Rough figures, taken from calculations and perturbed at random

formula  symmetry  case  functional  remark  result
baddeleyite-type HfO₂  -  S incorporated on the O sublattice paired with Ta incorporated on the Hf sublattice  approximate HSE06  some electrons of S_O–Ta_Hf(-2) may be the host's own; a level of S_O–Ta_Hf may be missing  double acceptor level (2−/−) above Ev 5.67 eV
quartz (O₂Si)  P3₂21, #154  Al incorporated on the Si sublattice paired with Na at an interstitial site  approximate HSE06  the host may rearrange around Al_Si–Na_i(-2); some electrons of Al_Si–Na_i(-2) may be the host's own; the host may rearrange around Na_i(-1)  association energy for Al_Si′ + Naᵢ′ -> (Al_Si–Naᵢ)′′ (isolated defects minus complex) -0.19 eV
wurtzite GaN  P63mc  C on N's site next to C on N's site  approximate HSE06  -  association energy for C_N• + C_N• -> (C_N–C_N)•• (isolated defects minus complex) 2.35 eV
AlN  -  B incorporated on the Al sublattice paired with a native N interstitial  approximate HSE06  -  triple donor level (2+/3+) above Ev -0.36 eV
SrTiO3  I4/mcm  vanadium migration by the interstitial mechanism, tetragonal, charge +5  approximate HSE06  -  3D migration barrier 2.43 eV
GaInO₄Zn  P2/m, #10  Si incorporated on the Ga sublattice paired with the Ga vacancy, an ordered alloy  approximate HSE06  the host may rearrange around Si_Ga–v_Ga(+1); Si_Ga–v_Ga can rearrange into a lower defect; the host may rearrange around v_Ga(0); v_Ga can rearrange into a lower defect  association energy for Si_Ga• + V_Ga× -> (Si_Ga–V_Ga)• (isolated defects minus complex) 0.61 eV
diamond-cubic C  Fd-3m, #227  He interstitial migration, q = 0  approximate HSE06  -  3D migration barrier 2.37 eV
bulk 2H-MoS₂  P6₃/mmc, #194  La interstitial migration, q = +3  approximate r²SCAN  r2SCAN's barrier changed by -0.38 eV from the smaller supercell to the larger, so it may not be converged in the cell's size  E_mig within the (0 0 1) plane 1.89 eV
CdTe  -  Cl incorporated on the Te sublattice paired with Na incorporated on the Cd sublattice  approximate HSE06  -  association energy for neutral defects (isolated defects minus complex) 2.4 eV
bixbyite In₂O₃  Ia-3, #206  N incorporated on the O sublattice paired with H at an interstitial site  approximate HSE06  N_O–H_i(+4) may not be converged  transition level (3+/4+) above Ev 0.63 eV
cuprite Cu₂O  -  Zn incorporated on the Cu sublattice paired with the O vacancy  approximate HSE06  -  donor level (0/+) below Ec 0.82 eV
baddeleyite (O₂Zr)  -  Hf incorporated on the Zr sublattice paired with Mg incorporated on the Zr sublattice  approximate HSE06  -  association energy for Hf_Zr× + Mg_Zr′′ -> (Hf_Zr–Mg_Zr)′′ (isolated defects minus complex) -0.03 eV
θ-Al₂O₃  C2/m, #12  Si incorporated on the Al sublattice paired with H at an interstitial site  approximate HSE06  -  association energy for Si_Al• + Hᵢ• -> (Si_Al–Hᵢ)•• (isolated defects minus complex) -0.7 eV
cubic O₃Y₂  Ia-3, #206  F incorporated on the O sublattice  approximate HSE06  -  transition level (−/+) above Ev 5.09 eV
ZnSe  F-43m  Mg migration by the vacancy mechanism, zinc-blende, on Zn's site, paired with a vacancy of Zn, charge -2  approximate HSE06  -  3D migration barrier 1.65 eV
rutile TiO2  P42/mnm  Al on Ti's site  approximate HSE06  sensitive to the host's soft mode  acceptor level (−/0) above Ev 0.47 eV
HfSiO4  I41/amd  W migration by the interstitial mechanism, zircon-type, charge +6  approximate r²SCAN  -  migration barrier along [0 0 1] 1.61 eV
Si  -  Li interstitial migration, q = +1  approximate r²SCAN  -  3D migration barrier 0.61 eV
3C-SiC  F-43m  B on C's site next to a vacancy of C  approximate HSE06  -  donor level (0/+) above Ev 1.77 eV
C-type O₃Sc₂  -  F incorporated on the O sublattice paired with the Sc vacancy  approximate HSE06  -  association energy for F_O• + V_Sc′′′ -> (F_O–V_Sc)′′ (isolated defects minus complex) 1.8 eV
CuAu-I ordered In₀.₅Ga₀.₅As  P-4m2, #115  S incorporated on the As sublattice paired with Si incorporated on the Ga sublattice, an ordered alloy  approximate HSE06  -  association energy for neutral defects (isolated defects minus complex) -0.57 eV
rhombohedral AlLaO₃  -  N incorporated on the O sublattice paired with the Al vacancy  approximate HSE06  -  association energy for neutral defects (isolated defects minus complex) 4.24 eV
diamond-cubic Ge  Fd-3m  Si on Ge's site next to interstitial H  approximate HSE06  -  transition level (−/+) below Ec 0.29 eV
zinc-blende GaP  F-43m  Te on P's site next to a vacancy of P  approximate HSE06  Te_P–v_P can rearrange into a lower defect; v_P can rearrange into a lower defect  association energy for Fermi level at the valence band maximum (isolated defects minus complex) 0.29 eV
ZnO  P63mc  Pt migration by the interstitial mechanism, wurtzite, charge 0  approximate r²SCAN  -  E_mig within the (0 0 1) plane 1.67 eV
ordered Hf₀.₅Zr₀.₅O₂  Pc, #7  Ga incorporated on the Hf sublattice paired with Si incorporated on the Hf sublattice, an ordered alloy  approximate HSE06  -  association energy for Ga_Hf′ + Si_Hf× -> (Ga_Hf–Si_Hf)′ (isolated defects minus complex) 0.52 eV
GaSb  -  Be incorporated on the Ga sublattice paired with Te incorporated on the Sb sublattice  approximate HSE06  -  association energy for Be_Ga′ + Te_Sb• -> (Be_Ga–Te_Sb)× (isolated defects minus complex) 0.25 eV
zinc blende SZn  F-43m, #216  Ti interstitial migration, q = +1, unpaired electrons: 3  approximate r²SCAN  If the spin changes on the way, to 1 unpaired electrons, the barrier in r2SCAN could be as low as 1.22 eV; If the spin changes on the way, to 1 unpaired electrons, the barrier in HSE06 could be as low as 1.34 eV  3D migration barrier 1.27 eV
InP  -  diffusion of P-site As via P vacancies, q = +1  approximate r²SCAN  -  3D migration barrier 2.16 eV
β-N₄Si₃  -  C incorporated on the Si sublattice paired with the N vacancy  approximate HSE06  C_Si–v_N can rearrange into a lower defect  association energy for neutral defects (isolated defects minus complex) 2.92 eV
tetragonal OSn  P4/nmm, #129  B interstitial migration, q = +1  approximate r²SCAN  r2SCAN's barrier changed by +0.57 eV from the smaller supercell to the larger, so it may not be converged in the cell's size  E_mig within the (0 0 1) plane 2 eV
CaF₂  Fm-3m, #225  H at an interstitial site paired with H at an interstitial site  approximate HSE06  -  association energy for Hᵢ• + Hᵢ• -> (Hᵢ–Hᵢ)•• (isolated defects minus complex) -0.26 eV